Machine-learning estimates, not calculations

## bcc V (111)/orthorhombic LaGaO3 (110)
surrogate r2SCAN+rVV10 results
remark: this method failed a lab check: work of separation
work of separation: 2.51 J/m²

## tetragonal CoPt (100)/hexagonal TiB2 (10-11)
surrogate r2SCAN+rVV10 results
work of separation: 4.41 J/m²

## hexagonal Al5C3N (0001)/InSe (0001) (P-6m2)
surrogate r2SCAN+rVV10 results
work of separation: 0.27 J/m²

## fcc Au (110)/cubic Rb2TeCl6 (111)
surrogate r2SCAN+rVV10 results
remark: this method failed a lab check: work of separation
work of separation: 0.41 J/m²

## Pmmn Cu3Al(100) on Pm-3m TiTc(100)
surrogate r2SCAN+rVV10 results
work of separation: 3.58 J/m²

## Pm-3m Ti3InN(100) on Pbca PdSe2(001)
surrogate r2SCAN+rVV10 results
remark: this method failed a lab check: work of separation
work of separation: 2.65 J/m²

## marcasite-type NiSb2 (010)/orthorhombic NbB (001)
surrogate r2SCAN+rVV10 results
work of separation: 2.3 J/m²

## I4/mcm Mo5Si3(110) on C2/m SrBi2O4(100)
surrogate r2SCAN+rVV10 results
remark: this method failed a lab check: work of separation
work of separation: 1.15 J/m²

## Fd-3m LaRh2(100) on Pm-3n V3Ge(100)
surrogate r2SCAN+rVV10 results
work of separation: 4.17 J/m²

## Fm-3m ZrC(100) on Pm-3m FeNi3(100)
surrogate r2SCAN+rVV10 results
work of separation: 3.18 J/m²

## β-Ta2N (0001)/orthorhombic GdAlO3 (110)
surrogate r2SCAN+rVV10 results
remark: this method failed a lab check: work of separation
work of separation: 2.33 J/m²

## cubic Ge (110)/rock-salt NaH (100)
surrogate r2SCAN+rVV10 results
work of separation: 0.53 J/m²

## hexagonal Li3As (0001)/trigonal SrZn2As2 (0001)
surrogate r2SCAN+rVV10 results
work of separation: 1.41 J/m²

## Co(0001) on Sn-ended Zr2SnC(0001) (211 MAX structure)
surrogate r2SCAN+rVV10 results
remark: this method has passed no lab check, and failed one on pairs that react
work of separation: 3.31 J/m²

## cubic CdS (110)/tetragonal PbTiO3 (100)
surrogate r2SCAN+rVV10 results
work of separation: 0.77 J/m²

## tetragonal TaP (103)/hcp Lu (10-10)
surrogate r2SCAN+rVV10 results
work of separation: 3.45 J/m²

## Ti5Si3 (10−10) with a Rh (001) overlayer
surrogate r2SCAN+rVV10 results
remark: this method has passed no lab check, and failed one on pairs that react
work of separation: 5.6 J/m²

## MgWO4 (010) with a Ca (111) overlayer
surrogate r2SCAN+rVV10 results
remark: this method failed a lab check: a work of adhesion's change between two substrates
work of separation: 1.21 J/m²

## bcc W (100)/cubic BaO (100)
surrogate r2SCAN+rVV10 results
remark: this method failed a lab check: work of separation
work of separation: 1.52 J/m²

## rhombohedral Y2C (0001)/anti-ThCr2Si2-type La2BiO2 (101)
surrogate r2SCAN+rVV10 results
work of separation: 1.83 J/m²

## WC-type MoP (10-11)/hexagonal Tb (10-11)
surrogate r2SCAN+rVV10 results
work of separation: 3.45 J/m²

## trigonal BaSb2O6 (10-11)/hexagonal AgCoO2 (0001)
surrogate r2SCAN+rVV10 results
work of separation: 1.09 J/m²

## P-3m1 Sb2Te(0001) on Pm-3m LaSn3(111)
surrogate r2SCAN+rVV10 results
work of separation: 0.71 J/m²

## P63/mmc Tc(0001) on Pnma Ir2Si(010)
surrogate r2SCAN+rVV10 results
work of separation: 4.84 J/m²

## Pbcn Mo2C(101) on P63/mmc Ti2AlN(0001)
surrogate r2SCAN+rVV10 results
work of separation: 4.88 J/m²

## cubic Laves phase PrPt2 (110)/tetragonal Cu2HgGeS4 (110)
surrogate r2SCAN+rVV10 results
remark: this method failed a lab check: work of separation
work of separation: 2.3 J/m²

## CsCl-type ThTe (100)/marcasite-type CuSe2 (010)
surrogate r2SCAN+rVV10 results
work of separation: 4.6 J/m²

## Pm-3m ScRh3(100) on R-3m As(0001)
surrogate r2SCAN+rVV10 results
work of separation: 2.73 J/m²

## ZrSi (210) with a Nb (110) overlayer
surrogate r2SCAN+rVV10 results
remark: this method has passed no lab check, and failed one on pairs that react
work of separation: 3.58 J/m²

## CsCl-type NdHg (111)/monoclinic CaGa4O7 (100)
surrogate r2SCAN+rVV10 results
remark: this method failed a lab check: work of separation
work of separation: 2.66 J/m²

## tetragonal MoO2 (101)/hexagonal CaP (10-10)
surrogate r2SCAN+rVV10 results
remark: this method failed a lab check: work of separation
work of separation: 2.08 J/m²

## L12 ScRh3 (111)/hexagonal TiB2 (0001)
surrogate r2SCAN+rVV10 results
work of separation: 5.65 J/m²